{"compound": "CrMn3O6", "space_group": "Pc", "method": "ML-r²SCAN+U", "hole mass [m_e]": 3.6}
{"compound": "Zr6Al18Pd2Au", "space_group": "P1", "system": "(100) surface", "method": "ML-r²SCAN", "work function [eV]": 4.29}
{"compound": "KTa0.25Nb0.75O3/Sr0.5Ca0.5HfO3 on SrHf0.25Ti0.75O3(001)", "method": "an ML model of a dielectric-dependent hybrid with spin–orbit coupling", "remark": "this method failed a lab check", "electron barrier from the first layer into the second [eV]": 3.11}
{"compound": "La5InSn6Pt12", "space_group": "R3", "method": "ML-r²SCAN", "plasma frequency [eV]": 2.35}
{"compound": "melt-quenched amorphous GaGeS (atomic ratio Ga:Ge:S = 13:52:35)", "method": "ML-r²SCAN+D3", "remark": "a learned potential made the glass", "formation energy [eV/atom]": -0.21}
{"compound": "Mo5O", "space_group": "Cmmm", "system": "O_Mo–Mo_O double antisite, charge: 0", "method": "ML-r²SCAN", "energy to exchange two nearby atoms [eV]": 4.62}
{"compound": "Ge2TeSe", "space_group": "Pm", "system": "Cl interstitial defect", "method": "an ML model of the study of a defect (r²SCAN+rVV10, against HSE06's band edges)", "remark": "further charges may be stable", "defect's formation energy in mid-gap, under the growth that favours it [eV]": 1.65}
{"compound": "Sn2CuBa", "space_group": "Cmmm", "method": "ML-r²SCAN", "predicted band gap [eV]": 0.00}
{"compound": "La2NiTiO6", "space_group": "P21/c", "system": "at 300 K", "method": "ML-r²SCAN+U", "isotopically pure lattice thermal conductivity [W/(m K)]": 4.3}
{"compound": "monolayer BiOCl on a Ni(100) electrode", "method": "ML-r²SCAN+rVV10 with HSE06 band edges", "remark": "this method failed a lab check", "electron barrier [eV]": -0.33}
{"compound": "P-3m1 Ge2As2Te5(0001) on Pbam Ca2SnO4(101)", "method": "ML-r²SCAN+rVV10 with HSE06 band edges", "valence offset (film less substrate) [eV]": 2.05}
{"compound": "amorphous Al0.9Mg0.1O1.05N0.26 on 4H-SiC", "method": "ML-r²SCAN with hybrid band edges", "remark": "a learned potential made the glass; this method failed a lab check", "electron barrier [eV]": 0.61}
{"compound": "melt-quenched amorphous Ti18.7Si8.6Y7.3O65.5", "method": "ML-r²SCAN", "remark": "a learned potential made the glass", "formation energy [eV/atom]": -3.12}
{"compound": "melt-quenched amorphous AsSbTe (atomic ratio As:Sb:Te = 19:28:53)", "method": "ML-r²SCAN+D3", "remark": "a learned potential made the glass", "formation energy [eV/atom]": 0.04}
{"compound": "MnAg2Se2", "space_group": "Ibam", "method": "ML-r²SCAN+rVV10 and HSE06", "static permittivity": 13.2}
{"compound": "melt-quenched amorphous La19Si17.5O63.5", "method": "ML-r²SCAN with HSE06's shift", "remark": "a learned potential made the glass; this method failed a lab check", "predicted Tauc gap [eV]": 6.19}